amorphous Si60La35Y5 oxide by ML-r²SCAN (remark: a learned potential made the glass) → predicted E$_{g}$ including tail states 4.58 eV
glassy Y$_{20.5}$Ga$_{17.7}$Ti$_{2.9}$O$_{50.7}$N$_{8.2}$ by ML-HSE (remark: a learned potential made the glass) → predicted E$_{g}$ including tail states 3.93 eV
glassy Si$_{32.3}$Mg$_{5.7}$O$_{45.2}$N$_{16.7}$ by ML-HSE (remark: a learned potential made the glass) → predicted E$_{g}$ including tail states 4.64 eV
glassy gallium-silicon-antimony-selenium (8 at.% Ga, 11 at.% Si, 12 at.% Sb and 69 at.% Se) by ML-HSE (remark: a learned potential made the glass) → predicted band gap E$_{g}$ excluding band-tail states 2.09 eV
glassy gallium-antimony-tellurium (23 at.% Ga, 13 at.% Sb and 64 at.% Te) by ML-r²SCAN+D3 (remark: a learned potential made the glass) → predicted band gap E$_{g}$ excluding band-tail states 1.10 eV
glassy Si$_{19.5}$Y$_{13.8}$Ta$_{5}$O$_{40.7}$N$_{21}$ by ML-HSE (remark: a learned potential made the glass) → predicted E$_{g}$ including tail states 3.93 eV
amorphous Si76Sc24 oxynitride with 12% N by ML-r²SCAN (remark: a learned potential made the glass) → predicted E$_{g}$ including tail states 3.60 eV
amorphous Si71Zr29 oxynitride with 11% N by ML-r²SCAN (remark: a learned potential made the glass) → predicted E$_{g}$ including tail states 3.39 eV